A fitted model's guesses for materials that may not exist (not first-principles results):

With an ML model of a learned potential, we obtain for amorphous Ge78Ta22 oxide a mass per unit volume of 4.07 g cm⁻³.
With ML-r2SCAN meta-GGA, we obtain for Ce3Pd2O8 [P63/m] an electronic contribution to the dielectric constant of 8.4.
With ML-r²SCAN+U and HSE06, we obtain for Ba₃Mg₆Fe₄Ni₃O₁₈ [C2] an electronic contribution to the dielectric constant of 4.02.
Calculations on TlIn₂Au₃Cl₉ (thallium indium gold chloride) [C2/c] with ML-r²SCAN+rVV10 yield a shear modulus μ of 6.5 GPa.
Calculations on an orthorhombic SrZrO₃(010)/rhombohedral BiAlO₃(112̄0) stack with ML-r²SCAN+rVV10 with HSE06 band edges yield a valence band offset ΔEv (positive if lower in the substrate) of -0.20 eV.
With ML-r²SCAN+rVV10, we obtain for rhombohedral Cs₂O(101̄4) on top of tetragonal Bi₂O₂Te(103) (remark: this method failed a lab check) a separation work of 0.85 J/m2.
With ML-r²SCAN+rVV10, we obtain for SrCa₂Po₃ [Immm] an electron band mass of 0.36 m0.
Calculations on a ScGa₂ contact to GaN(0001) with ML-r2SCAN meta-GGA yield an interfacial energy per unit area (γ_int) of 0.54 J/m2.
With ML-r2SCAN meta-GGA, we obtain for intermetallic Nb₂RuPdSn₂ [I4̄2d] (remark: without LO-TO splitting) a maximum zone-center phonon frequency (no LO-TO splitting) of 242 cm⁻¹.
Calculations on the (021) surface of ZnTi₃O₆ (zinc titanium oxide) [Cmmm] (from the bulk band edges) with ML-HSE06 hybrid DFT yield a VBM depth below vacuum of 4.54 eV.
Calculations on FeSc₃O₆ (iron scandium oxide) [R3̄] with ML-r2SCAN meta-GGA yield a predicted bandgap energy of 1.80 eV.
Calculations on As and Fe on each other's sites in Fe4SbAs3 [P-43m] (charge: 0) with ML-r2SCAN meta-GGA yield a total energy change on exchanging the positions of two nearby atoms of 2.91 eV.
Calculations on amorphous Si64Al25Sc11 oxynitride with 7% N with ML-HSE06 hybrid DFT (remark: a learned potential made the glass) yield a predicted band gap including tail states of 4.98 eV.
With ML-r2SCAN meta-GGA, we obtain for glassy La₀.₆Si₀.₂₈Ti₀.₁₂O₁.₇ (remark: a learned potential made the glass) an E_form of -3.46 eV per atom.
Calculations on the (113) surface of Sr₂Au₇Ge (strontium gold germanide) [P4̄m2] with ML-r2SCAN meta-GGA yield an E_ads(F) from r2SCAN of -1.56 eV.
With ML-r²SCAN with HSE06's shift, we obtain for glassy Ge₀.₀₈As₀.₁₄Se₀.₁₄S₀.₆₄ (remark: a learned potential made the glass; this method failed a lab check) a predicted optical gap E_opt from Tauc extrapolation of 2.15 eV.
With ML-r²SCAN+rVV10 with HSE06 band edges, we obtain for hexagonal Hf(101̄1) on a trigonal BaMg₂As₂(0001) substrate (remark: this method failed a lab check) a Schottky barrier Φn of 0.19 eV.
Calculations on fcc Au(111) on top of orthorhombic Au₂O₃(010), fit 2 with ML-r²SCAN+rVV10 (remark: this method failed a lab check) yield a separation work of 1.93 J/m2.
With ML-r²SCAN+rVV10, we obtain for Cd₂GeSiAs₂P₂ [P1] a shear modulus μ of 36.4 GPa.
With ML-r²SCAN+rVV10 with HSE06 band edges, we obtain for single-layer Sb₂Te₃ contacted by TiN(100) (remark: this method failed a lab check) a Schottky barrier Φn of -0.45 eV.
With ML-HSE06 with spin-orbit coupling where it matters, over all directions, we obtain for MgHf₂O₅ (magnesium hafnium oxide) [Cmcm] an electron band mass of 0.62 m0.
With ML-r²SCAN+rVV10 with HSE06 band edges, we obtain for monolayer GaTe on NbS2 (remark: this method failed a lab check) a Schottky barrier Φn of 1.80 eV.
With ML-r2SCAN meta-GGA, we obtain for MnCoGe₄ (manganese cobalt germanide) [I4/m] a bulk modulus K of 96 GPa.
Calculations on glassy Y₀.₄C₀.₀₆N₀.₅₄ (mass density 3.236 g cm⁻³) with ML-r²SCAN+rVV10 (remark: a learned potential made the glass) yield an E_form of -1.18 eV per atom.
Calculations on Ti₃Ni₂₀P₆ (titanium nickel phosphide) [R3m] with ML-r2SCAN meta-GGA yield a ΔEf of -0.55 eV per atom.
Calculations on AlAsAt [P1̄] with ML-r²SCAN+D4 yield a bulk modulus K of 18.8 GPa.
Calculations on a-Ti₀.₇Si₀.₃O₁.₂₂N₀.₅₂ on top of 4H-SiC with ML-r²SCAN with hybrid band edges (remark: a learned potential made the glass; this method failed a lab check) yield a conduction band offset ΔEc (positive if lower in the semiconductor) of -0.28 eV.
Calculations on Ba2CaTeO6 [C2/m] with ML-HSE06 hybrid DFT (remark: without LO-TO splitting) yield a maximum zone-center phonon frequency (no LO-TO splitting) of 765 cm⁻¹.
Calculations on Ni₂PtSi₄ (nickel platinum silicide) [Pnma] with ML-r2SCAN meta-GGA yield a predicted bandgap energy of 0.00 eV.
With ML-r2SCAN meta-GGA, we obtain for intermetallic TaCoNi₂ [Pmmn] a ΔEf of -0.24 eV per atom.
Calculations on NiTi₂S₄ (nickel titanium sulfide) [Fd3̄m] with ML-r²SCAN+rVV10 yield a shear modulus μ of 46.8 GPa.
Calculations on the Nb₂PS (110) surface [Pmm2] with ML-r²SCAN+D4 yield a surface formation energy of 1.69 J/m2.